## silica(100) (P41212) contacted by V2GaC(0001) (P63/mmc)
ML-r2SCAN+rVV10 with HSE06 band edges results
remark: this method failed a lab check
electron barrier: 2.71 eV

## SrMoO4 (strontium molybdate(VI)) (I41/a), (112) slab
ML-RPBE results
adsorption energy of C by RPBE: 4.80 eV